Within ML-hybrid DFT (HSE06), a (100) slab of Li1 Na3 Ni1 O6 Ru1 in C2 (from the bulk band edges) is found to have an ionization potential (IP) of 5.06 eV.
Within ML-r2SCAN+rVV10 with HSE06 band edges, sulvanite-type Cu3TaTe4(100) on 3R-CuCrO2(1-102) is found to have a valence band offset (film relative to the substrate) of 0.67 eV.
Within ML-r2SCAN with HSE06's shift, a-SiSrGeOx (Si:Sr:Ge = 51:31:18) (remark: a learned potential made the glass; this method failed a lab check) is found to have an estimated optical band gap E_g from the Tauc plot of 5.56 eV.
Within ML-DFT (r2SCAN), the MgRh/InAs(110) interface is found to have an interface energy per unit area of 0.14 J m-2.
the In0.8125Ga0.1875As/Zn0.75Mg0.25Te interface, (001) orientation, at the in-plane lattice constant of In0.75Al0.25As was studied in ML-HSE06 with spin–orbit coupling (remark: this method failed a lab check), where its conduction band offset (second layer relative to the first layer) equals 1.54 eV.
A (010) slab of Cs2 S1 Se2 in Pmn2_1 was studied in ML-DFT (r2SCAN), where its γ_surf equals 0.17 J m-2.
trigonal CaCd2As2(0001) on rhombohedral MgTiO3(0001) was studied in ML-r2SCAN+rVV10 with HSE06 band edges, where its valence band offset (film relative to the substrate) equals 3.77 eV.
Within ML-DFT (r2SCAN), paired Mn-on-Ta and Ta-on-Mn antisites in C3 Mn2 Ta2 in C2/m (charge: 0) is found to have an antisite pair formation energy (nearby sites) of 1.64 eV.
Ni6 Pt1 Si4 in P-6m2 was studied in ML-DFT (r2SCAN), where its bare plasma frequency ω_pl equals 3.51 eV.
Within ML-DFT (r2SCAN), a-BaSiOx (Ba:Si = 73:27) (remark: a learned potential made the glass) is found to have a static dielectric constant ε_0 of 14.7.
Within ML-RPBE, a (110) slab of zinc telluride in F-43m is found to have a RPBE ΔE_ads(*H) of 1.62 eV.
Within ML-DFT (r2SCAN), C and Ag on each other's sites in Ba2AgW4C3 in P-6m2 (charge: 0) is found to have an antisite pair formation energy (nearby sites) of 3.17 eV.
the Al0.7Ga0.3O1.5/GaN interface was studied in ML-r2SCAN with hybrid band edges (remark: a learned potential made the glass; this method failed a lab check), where its conduction band offset (CBO, the insulator minus the semiconductor) equals 1.74 eV.
Within ML-DFT (r2SCAN), a (001) slab of potassium diiodoargentate in Cmcm is found to have an ionization potential (IP) of 5.76 eV.
Ga1 Ge2 Lu2 in R3m was studied in ML-r2SCAN, quasi-harmonic to first order, where its r2SCAN-calculated average linear thermal expansivity at T = 300 K equals 12.7 ×10⁻⁶ K⁻¹.
Within ML-r2SCAN with HSE06 band edges, Br on the O site (BrO) in monocalcium aluminate-II (in the growth that favours it most) (remark: further charges may be stable) is found to have an energy of defect formation with the Fermi level at the gap centre of 1.32 eV.
Within ML-DFT (r2SCAN), HfW2 on AlAs(001) is found to have an interface energy per unit area of 0.92 J m-2.
Cd6 Cr2 O9 in P-31m was studied in ML-r2SCAN+U, where its shear modulus μ equals 52 GPa.
Within ML-DFT (r2SCAN), Ag7 Br7 Cl1 I1 O2 Y2 in I4mm is found to have a formation energy from the elements of -1.18 eV/atom.
Within ML-DFT (r2SCAN), largely disordered Sr3Ir on amorphous HfSiO4 (remark: a learned potential made the glass; this method failed a lab check) is found to have an effective gate work function φ_m,eff of 3.61 eV.
Cu1 K2 Mo1 O4 in Fddd was studied in ML-r2SCAN+rVV10, where its average electron effective mass equals 5.3 m_e.
Within ML-r2SCAN+U, Co1 Mo1 O6 Te1 in I-4m2 (remark: without LO-TO splitting) is found to have a top zone-centre optical mode of 909 cm^-1.
O diffusion via vacancies in C1 Hf3 O4 Sc2 V6 in P3m1 (path: the easiest) was studied in ML-r2SCAN on a learned potential's paths, where its migration energy ΔE_m equals 2.47 eV.
Within ML-DFT (r2SCAN), paired Co-on-Ge and Ge-on-Co antisites in Co2 Ge2 Y1 in I4/mmm (charge: 0) is found to have an antisite pair formation energy (nearby sites) of 2.54 eV.